Estimates, from a fitted model

Table. ML-estimated band gap [electron volts].
Te2Mo3Se7F10: 1.9
LiEuO2 (Pna21): 3.3
LiV2I2.94Cl0.06O13: 2.4
AlGeTe: 1.5
Na2CdS2: 2.9
La8Sb2O15: 3.6
Pb0.3Sn0.7S: 1.1
Al0.4In0.6As0.75Sb0.25: 1.0
Ho2S2.25O0.75: 3.0
Zn0.9899In0.0101O: 3.3
monoclinic Rb2ZnSn3S8 (P2_1/c): 2.6
SrTa2CuO7: 2.4
K1.94Cs0.06SnTe3: 1.3
GdCa2NbO6: 4.1
Tl0.2Rb1.8Ag4Pd3N12O24: 2.2
Cd2Ca2P2O: 1.7
Sn0.38Ca0.62Se: 1.6
Ca2ZnWO6: 3.6
HgMo0.25W0.75O4: 3.5
Yb2CrSbS7: 0.9
Tb4GaBiO9: 3.5
Sr8.007Ge2.043Bi7.949S19.2Se4.8: 1.1
SrPtO3: 1.8
Pr3WO5.98S0.02Cl3: 3.5
monoclinic V3.95Ti0.05Cr2O13 (P2_1/c): 2.3
As0.9F10Ir0.1Nb: 3.9
CeGePO: 0.9
Sr0.1Ca0.9ZrB2O6: 6.0
K2Ba3C3S9F2: 3.6
La3Zn2Sb2.4Nb0.6O14: 3.8
YGeNO2: 3.9
SbH4I6N: 1.6